* LaCdAu₅ (space group P4̄2m, No. 111): ML-r2SCAN Drude plasma energy ħΩ_p 4.44 eV
* Ba7La9AlSb10 (space group P42/nmc): ML-r²SCAN+rVV10 Drude plasma energy ħΩ_p 1.86 eV
* HfSr₂NiPd₂Al₃ (space group Amm2, No. 38): ML-r2SCAN Drude plasma energy ħΩ_p 3.40 eV
* TaGa₅Ni₆Rh₆Au₁₆ (space group I4/mmm, No. 139): ML-r2SCAN Drude plasma energy ħΩ_p 3.55 eV
* Zr₂Ga₃Zn (space group P4/mmm, No. 123): ML-r2SCAN Drude plasma energy ħΩ_p 4.95 eV
* Zr₂WAg₃ (space group R3̄m, No. 166): ML-r2SCAN Drude plasma energy ħΩ_p 3.94 eV
* Cr₃NiP₂ (space group P6₃/mmc, No. 194): ML-r2SCAN Drude plasma energy ħΩ_p 1.96 eV
* Ti₆IrSb (space group Amm2, No. 38): ML-r2SCAN Drude plasma energy ħΩ_p 1.95 eV
* Ca₈IrO₂ (space group C2/m, No. 12): ML-r²SCAN+rVV10 Drude plasma energy ħΩ_p 2.39 eV
* Ca₃SnGe₂Ru₃O₃ (space group P3m1, No. 156): ML-r²SCAN+rVV10 Drude plasma energy ħΩ_p 2.54 eV
* Tm₃Mn₃Nb₆Sn₃Ge₁₀ (space group Imma, No. 74): ML-r2SCAN Drude plasma energy ħΩ_p 1.79 eV
* La3Hf4N3 (space group P-1): ML-r2SCAN Drude plasma energy ħΩ_p 2.17 eV
* Sr7In24Sb6Pd20 (space group Pmmm): ML-r2SCAN Drude plasma energy ħΩ_p 3.18 eV
* Sr₂CaPd₃Sn₄ (space group Imm2, No. 44): ML-r2SCAN Drude plasma energy ħΩ_p 3.82 eV
* Ba₆La₂Mg₁₆Ga₁₅Ag₁₀ (space group P3̄m1, No. 164): ML-r2SCAN Drude plasma energy ħΩ_p 2.99 eV
* Ti₄Fe₂₁Ge₄TeC₂ (space group P4mm, No. 99): ML-r2SCAN Drude plasma energy ħΩ_p 2.28 eV